Machine-learned estimates follow: all values approximate what the named method would give, and none is a calculation or measurement. Some random noise has been added.

Question: For a pair made of fluorine substituting for sulfur and vanadium substituting for zinc in zinc blende ZnS (F-43m), what is the binding energy of the complex for neutral pair from neutral constituents (> 0 is attractive) in surrogate HSE? Answer: 1.0 eV.
Note that the surrogate r²SCAN interfacial segregation energy (energy at the preferred interface site, taking the semiconductor interior as zero) for one germanium atom in place of a host Si atom placed at the PtSn<sub>2</sub>-on-Si(001) interface (remark: an idealized interface) is -0.3 eV.
Our surrogate r²SCAN estimate of the interfacial work of separation (both surfaces relaxed, impurity retained by the one that binds it more strongly) for Al(001) on HfSi<sub>2</sub>(111) with titanium at a coverage of 0.20 ML trapped beneath the film (remark: not checked against measurements) is about 2.2 J/m².
The surrogate HSE value of the E<sub>b</sub> for neutral pair from neutral constituents (> 0 is attractive) for a Be dopant on an Al site complexed with a Ru interstitial defect in alpha-alumina is 7.3 eV.
For an interface between Yb<sub>3</sub>Ge<sub>5</sub> (AlB2 type with ordered vacancies) and Ge(001) containing indium at a site normally held by Ge (remark: an idealized interface), surrogate r²SCAN gives the dopant segregation energy (positive if the dopant prefers the semiconductor interior to every interface site) as -0.64 eV.
